# Values estimated by a neural network for materials that may not exist (not first-principles results)

## cubic Y3TlB in Pm-3m, (100) face
ML-r²SCAN results
γ_surf: 0.99 J/m2

## tetragonal KNiV3O9 in I-42d, (100) face, from the bulk band edges
ML-HSE06 results
VBM depth below vacuum: 8.80 eV

## rhombohedral PbIn6Cl8 in R-3, (01-12) face, from the bulk band edges
ML-r²SCAN+rVV10 results
VBM depth below vacuum: 5.70 eV

## CuPd(110) on TaSi2(10−11) (C40 structure)
ML-r²SCAN+rVV10 results
remark: this method failed a lab check
ideal work of separation (W_sep): 3.74 J/m2